Learned estimates of DFT results for possibly hypothetical materials (not simulated directly):

Compound, Method, Specific interfacial energy [J/m2]
"film of ZrVSi on Si(110), with Zn segregation", ML-r2SCAN, 0.76
film of ZrW₂ on 6H-SiC(0001), ML-r2SCAN, 0.50
NbIr3 on InGaAs2(110), ML-r2SCAN, 1.24
film of RhO₂ on ZnSe(001), ML-r2SCAN, -0.43
La on GaP(001), ML-r2SCAN, -3.37
film of Yb₃Si₅ on CdTe(001), ML-r2SCAN, 0.14
film of HfSi₂ on GaN(101̄0), ML-r2SCAN, 0.62
NiB on In2AsP(110), ML-r2SCAN, 0.87
film of CuS₂ on GaN(0001̄), ML-r2SCAN, 0.73
NbH2 on GaSb(110), ML-r2SCAN, 1.06
film of OsO₂ on ZnO(0001̄), ML-r2SCAN, 0.99
film of HfSi on AlGaN₂(0001̄), ML-r2SCAN, 0.50
film of CaAg on AlGaN₂(101̄0), ML-r2SCAN, 0.48
film of PdSb on diamond(111), ML-r2SCAN, 3.90
film of Ca₂In on O-terminated diamond(110), ML-r2SCAN, -2.03
film of V₃Pt on AlN(0001), ML-r2SCAN, 2.45